Machine-learning estimates for possibly hypothetical materials (not simulated directly):

crystal  theory  interface energy [J/m²]
Hf5Ge3 on a GaN(000-1) substrate  ML-r²SCAN  0.6
ErAu2 on Si(110)  ML-r²SCAN  0.8
ZrSi on a ZnO(10-10) substrate  ML-r²SCAN  -0.9
VRh on a SiGe(001) substrate  ML-r²SCAN  -0.2
Ta2Co on a 6H-SiC(000-1) substrate  ML-r²SCAN  1.7
Ti2Pd on a BeTe(110) substrate  ML-r²SCAN  0.6
Nb3Au on a GaP(001) substrate  ML-r²SCAN  0.3
NbPtSi on an AlAs(001) substrate  ML-r²SCAN  1.3
InP3 on a 6H-SiC(000-1) substrate  ML-r²SCAN  1.6
ZrGe on an AlN(000-1) substrate  ML-r²SCAN  2.3
YIn3 on a GaSb(110) substrate  ML-r²SCAN  0.3
ScCu on an AlP(001) substrate  ML-r²SCAN  -0.5
Zr3Co on a GaN(0001) substrate  ML-r²SCAN  -1.3
Sc3CoC4 on a 3C-SiC(110) substrate  ML-r²SCAN  1.9
V3Ir on an AlGaSb2(001) substrate  ML-r²SCAN  1.2
ErAu on a Si(001) substrate, with Pd segregation  ML-r²SCAN  0.1
Ti5Ge3 on a Ga2AsSb(001) substrate  ML-r²SCAN  0.5
Au3Zn on a 4H-SiC(0001) substrate  ML-r²SCAN  1.4
PdSn3 on InGaAs2(110)  ML-r²SCAN  0.6
CoGa3 on a β-Ga2O3(001) substrate  ML-r²SCAN  1.2
Ta2B on an AlSb(001) substrate  ML-r²SCAN  1.5
VSb2 on an InP(110) substrate  ML-r²SCAN  0.8
RhSn2 on AlP(110)  ML-r²SCAN  1.0
CoSi2 on an InP(001) substrate  ML-r²SCAN  1.5
NbIr on a CdS(10-10) substrate  ML-r²SCAN  0.7
Ru2Si on a c-BN(110) substrate  ML-r²SCAN  3.8
ScB12 on a Si(111) substrate  ML-r²SCAN  1.3
MoB on GaSb(001)  ML-r²SCAN  1.7
Mo3Ge on a diamond(111) substrate  ML-r²SCAN  3.6
TiAl2 on a GaSb(110) substrate  ML-r²SCAN  1.1
NiSb on F-terminated diamond(111)  ML-r²SCAN  -4.7
Ta2AlC on a Si(001) substrate  ML-r²SCAN  0.8